Table 1. Selected properties of Sm2MgO4. ML-estimated dielectric constant: 17.9